Machine-learning estimates, not calculations

Crystal	Functional	Work of separation per unit area [J/m²]
Fd-3m LuIr2(100) on I4/mmm TiAl3(001)	ML-r²SCAN+rVV10	4.67